crystal & symmetry & system & theory & remark & result \\
\hline
La2Ag2SeS3 & C2 & - & ML-r2SCAN+SOC & - & E_g (r2SCAN+SOC) 1.7 eV \\
Ni3Nb2B2 & Cmmm & - & ML-r2SCAN & - & ratio of absorption cross-section to particle volume for a small sphere suspended in water at wavelengths of 700 to 1350 nm 3.8 μm²/μm³ \\
P4AuC12N & P3m1 & - & ML-r2SCAN & - & ratio of absorption cross-section to particle volume for a small sphere suspended in water at wavelengths of 400 to 700 nm 8.8 μm²/μm³ \\
BaSrCu4Pb2F16 & I422 & - & ML-r2SCAN & - & tensile modulus 64 GPa \\
Mo5Ni5Mn3Zr & Cmmm & - & ML-r2SCAN & - & Debye temperature T_D 442 K \\
NbK3Se4 & Pnma & hydrogen interstitial (H_{i}), in the growth that favours it most & ML-r2SCAN+rVV10 with HSE06 band edges & further charges may be stable & energy of formation for net charge -1 with the electron chemical potential at the VBM 3.6 eV \\
Pt2Te5 & Cc & (010) slab & ML-r2SCAN+rVV10 & - & mean tensile surface stress (τ_11 + τ_22)/2 0.3 N/m \\
Ga3Ti2La2 & P-1 & - & ML-r2SCAN & - & R at λ = 633 nm 54 % \\
OsSbSe & P21/c & at 300 K & ML-r2SCAN & - & lattice component of thermal diffusivity 11 mm²/s \\
GdLiFr2Cl6 & Fm-3m & - & ML-r2SCAN+rVV10 shifted to the HSE06 gap & - & predicted offset of the absorption onset above the band gap 0.12 eV \\
LaTi2Al6Ga4Cu & P4mm & - & ML-r2SCAN & - & ρ·λ 23 ×10⁻¹⁶ Ω m² \\
U2FeAg2 & C2/m & - & ML-r2SCAN & - & product of resistivity and electron mean free path along the least favourable axis 32 ×10⁻¹⁶ Ω m² \\